Surrogate-model predictions

ML-HSE06 run on zinc-blende ZnSe (F-43m), Zn vacancy beside Fe replacing a Zn atom finished: binding energy with the Fermi level at the conduction band's bottom = 0.04 eV
surrogate HSE06 run on monoclinic HfO2, Fe_i-H_i pair finished: binding energy (positive if they attract) (Fe_i(+3) + H_i(+1) → Fe_i–H_i(+4)) = -0.56 eV